# Approximate values from a learned model for materials that may not exist (not first-principles results)

Crystal; Symmetry; Method; Estimated band gap [eV]
hexagonal Ni3(FeO3)F3; P63/m; ML-GW (G0W0@r²SCAN); 2.85
orthorhombic NaRuRhO4; Pmn21; ML-DFT-HSE06; 1.46
orthorhombic Y4InAlO; Cmcm; ML-DFT-HSE06; 0.00
TlNi2O4; Imma; ML-DFT-HSE06; 0.59